Estimates, from a fitted model

ML-estimated bulk modulus K [GPa]:
F2 4.01
SrTiSiO5 120
RbTlO2 85
Er2Zr2O7 (#227) 171
Mn3Al2(GeO4)3 172
ScInNi2 122
Os0.95Ru0.05O2 291
CoCu4As4 95
FePbO2 (R-3m) 68
DyO12 19.6
La2BeO4 133
Y0.992La0.008As0.99P0.01O4 142
Cr2GeO4 133
B13O2 235
MnSnP2 65
NaV(CO3)2 70